A fitted model's guesses for known or invented materials (not first-principles results):

Calculations on NbN3H [P1, #1] with ML-hybrid DFT (HSE06) yield a low-frequency dielectric constant of 13.9.
Calculations on amorphous Te32Si15Se36S17 with an ML model of a learned potential yield a mass density of 3.97 g/cc.
With ML-DFT (r2SCAN), we obtain for the MnCoGa12(010) surface [Amm2, #38] a work function Φ of 4.34 eV.
With ML-r²SCAN with HSE06 band edges, we obtain for boron on the fluorine site (B_F) in Mg(BF4)2 (magnesium fluoroborate) [P-3m1, #164] (remark: further charges may be stable) a (0/-1) CTL above the VBM of 6.82 eV.
With ML-DFT (r2SCAN), we obtain for Pt2Ge/InGaAs2(001) an interfacial energy γ of 0.47 J/m².
Calculations on Al2GeO5 [P-1, #2] with ML-r²SCAN+U yield a compression modulus of 189 GPa.
With ML-DFT (r2SCAN), we obtain for the PbZn2F6(10-10) surface [P-31m, #162] a surface energy per unit area of 0.47 J/m².
With ML-hybrid DFT (HSE06), we obtain for an antimony interstitial (Sb_i) in Cs10RbAgSb4 [R-3m, #166] (remark: further charges may be stable) a (+1/0) CTL above the VBM of 0.39 eV.